Estimates, from a fitted model

For each compound: ML-estimated volume per atom [Å³]; ML-estimated Debye temperature [kelvins]; ML-estimated formation enthalpy [eV per atom]; ML-estimated bulk modulus [gigapascals]; ML-estimated linear thermal expansion coefficient [10⁻⁶/K]
SrBa2TeO6, 15.8 368 -2.66 111 10.4
Rb2Er2Ga2Se7, 29 179 -1.51 25.8 18.2
orthorhombic Tm4Cu5Si6 (No. 36), 16.4 402 -0.64 114 12.1
Zr3Al2HgN, 17.2 362 -0.90 141 9.2
Yb2Te3S9, 25 185 -0.72 26.5 16.9
ZrTl4O4, 20 152 -1.62 29.4 17.2
cubic Ba4NaGa3N6 (No. 229), 17.7 319 -0.71 81 12.9
PtSe3I, 26 163 -0.22 27.7 18.3